# Learned estimates of DFT results for known or invented materials (not first-principles results)

According to ML-r2SCAN shifted to the HSE06 gap, BaMoO$_4$ (I4$_1$/amd, tetragonal) has a Abbe number of 33.

At the ML-r2SCAN shifted to the HSE06 gap level, Cs2PdClF3 (Amm2) shows a Abbe number of 40.